Crystal	Space group	Theory	Result
C2H2O4Mg	P212121	ML-HSE06 hybrid DFT	clamped-ion dielectric permittivity ε(∞) 2.33
SrMn3O7	Imma	ML-r2SCAN+U and HSE06	clamped-ion dielectric permittivity ε(∞) 5.53
CsScP2Se3S4	Fd-3	ML-HSE06 hybrid DFT	clamped-ion dielectric permittivity ε(∞) 4.86
Au2MgO4	I41/amd	ML-r2SCAN meta-GGA	clamped-ion dielectric permittivity ε(∞) 5.14
LuCu3In2O6	C2/m	ML-HSE06 hybrid DFT	clamped-ion dielectric permittivity ε(∞) 4.41
Bi(BF4)2	C2/m	ML-r2SCAN+U+rVV10 and HSE06	clamped-ion dielectric permittivity ε(∞) 2.32
KNaSn2I6	R3	ML-HSE06 hybrid DFT	clamped-ion dielectric permittivity ε(∞) 5.37
SbSeBr	Pnma	ML-r2SCAN and r2SCAN+rVV10	clamped-ion dielectric permittivity ε(∞) 8.7
Rb2Ga4O7	P-31m	ML-r2SCAN meta-GGA	r2SCAN electronic dielectric constant 3.47
BaLu2TeSe4O15	P1	ML-r2SCANh	clamped-ion dielectric permittivity ε(∞) 3.12
NbSe2I2	P-1	ML-r2SCAN and r2SCAN+rVV10	clamped-ion dielectric permittivity ε(∞) 6.85
CdGaAsSe	P3m1	ML-r2SCAN meta-GGA	r2SCAN electronic dielectric constant 9.4
Ca3NiTa2O9	P-3m1	ML-HSE06 hybrid DFT	clamped-ion dielectric permittivity ε(∞) 4.09
Li4TiSe4	Pnma	ML-r2SCAN meta-GGA	r2SCAN electronic dielectric constant 4.57
MgAlPSe	R3m	ML-r2SCAN meta-GGA	clamped-ion dielectric permittivity ε(∞) 5.66
Ba2AlNbO6	P-3m1	ML-HSE06 hybrid DFT	clamped-ion dielectric permittivity ε(∞) 4.10